Machine-learning estimates, not calculations

Formula  Theory  Remark  Work of separation W_sep [J m⁻²]
P-3m1 NiTe2(0001) with a P6_3/mmc Hf(0001) overlayer  ML-estimated r²SCAN+rVV10  -  2.49
C2/m Sb2AsS2(20-1) with a Fm-3m Co2FeAl(100) overlayer  ML-estimated r²SCAN+rVV10  this method failed a lab check: work of separation  2.26